Estimates from a network trained on simulations for possibly hypothetical materials.

Formula	Space group	Theory	Drude plasma energy ħΩ_p [eV]
CaIrCu$_6$	P4/mmm	ML-r²SCAN	4.29